| Crystal | Symmetry | System | Method | Result |
|---|---|---|---|---|
| Mg6Bi3Sn2 | I4/mmm | - | ML-r²SCAN+rVV10 | 700–1350 nm absorption cross section per volume of a sphere in water in the small-particle limit 4.71 μm²/μm³ |
| Sr2PbZr3O9 | Pnma | at 300 K | ML-DFT (r2SCAN) | cutoff frequency for 90% of the phonon heat transport 319 1/cm |
| monoclinic SnPdSe₄ | C2/m, monoclinic | temperature: 300 K | ML-r²SCAN+rVV10 | median phonon group velocity (heat-carrying modes) 2.32 km s⁻¹ |
| orthorhombic CrZnGeSe₄ | Imma, orthorhombic | - | ML-DFT (r2SCAN) | vibrational free energy F_vib at T = 600 K -169 meV atom⁻¹ |
| orthorhombic Zn₃Au₂La₃ | Cmcm, orthorhombic | - | ML-DFT (r2SCAN) | E_coh (SOC) 3.50 eV atom⁻¹ |
| ZnB12C2 | Imma | - | ML-DFT (r2SCAN) | average acoustic velocity 7.23 km s⁻¹ |
| rhombohedral Sr₁₀TeSe₄S₂O₃ | R3m, rhombohedral | - | ML-r²SCAN+rVV10 and r²SCAN | total infrared absorption intensity 7078 km/mol |
| RbInSe2 | C2/c | - | ML-r²SCAN+SOC | spin-splitting parameter α of the conduction band 0.0000 eV Å |